Machine-learning estimates, not calculations

1. monoclinic HfO2, interstitial F next to interstitial Li: ML-predicted HSE06 defect-pair binding energy for F_i(-1) + Li_i(-1) → F_i–Li_i(-2) 0.16 eV